| crystal | symmetry | method | remark | result |
|---|---|---|---|---|
| monolayer PdS2 on IrTe2 | - | ML-r2SCAN+rVV10 with HSE06 band edges | this method failed a lab check | electron Schottky barrier 0.9 eV |
| Ta4AgS8 | Pm | ML-r2SCAN+rVV10 | - | heat of formation -1.1 eV per atom |